# Surrogate-model predictions for known or invented materials

When PtCdLa2O6 (space group P21/c) is calculated with ML-GW (G0W0 from r2SCAN), the estimated band gap is 3.4 eV.